ML-DFT (r2SCAN) predicts that BiRh$_{2}$Mg (space group I4/mmm) has a reflectance (dip in reflectance) of 47 %.